Surrogate-model predictions (not first-principles results)

According to ML-r2SCAN meta-GGA, orthorhombic Ti-Ag-Ga-Al compound Ti4AgGa7Al4 in Immm, orthorhombic has a predicted E_gap of 0.0 eV.
According to ML-r2SCAN meta-GGA, Ni2ZnAl in P4/mmm has a predicted E_gap of 0.0 eV.